Compound, Symmetry, System, Method, Remark, Acceptor level (-/0) above E_v [eV]
MgSnSbAs, #9, Va_As center, ML-r2SCAN+rVV10 with HSE06 band edges, further charges may be stable, 0.45
Sc2(CN2)3, #12, N_i center, ML-DD-RSH-CAM, further charges may be stable, 2.42
PdScO2, #12, Va_O center, ML-DFT-HSE06, further charges may be stable, 1.57
Ba4Fe3S6F4, #62, Fe_Ba center, ML-DD-RSH-CAM, further charges may be stable, 2.48
AuAlSeS, #24, Al_Au center, ML-r2SCAN with HSE06 band edges, further charges may be stable, 2.10
KScO2, #166, K_i center, ML-r2SCAN with HSE06 band edges, further charges may be stable, 5.18
CuVO3, #148, Si_V center, ML-r2SCAN with HSE06 band edges, further charges may be stable, 0.16
ZnInGaO4, #63, N_O center, ML-DD-RSH-CAM, further charges may be stable, 2.27
Fe3SbO6, #147, Va_Sb center, ML-r2SCAN with HSE06 band edges, further charges may be stable, 0.89
ordered Hf0.5Ti0.5O2, #2, Co_Hf center, ML-r2SCAN with HSE06 band edges, further charges may be stable, 1.35
CdAs2, C2/c, Cd vacancy, ML-r2SCAN with HSE06 band edges, further charges may be stable, 0.06
Ni2FeInMo2O8, #51, N_O center, ML-r2SCAN with HSE06 band edges, further charges may be stable, 0.63
Y4Al2Te9, #14, Y_Al center, ML-r2SCAN with HSE06 band edges, further charges may be stable, 1.71
Ba2CaBiSb, Cmc21, Sc on Ca's site, ML-DFT-HSE06, further charges may be stable, 1.52
Ag3VO4, Pmn21, Ag vacancy, ML-r2SCAN with HSE06 band edges, further charges may be stable, 0.51
NaBiSeCl2, #63, Na_Bi center, ML-r2SCAN with HSE06 band edges, further charges may be stable, 0.51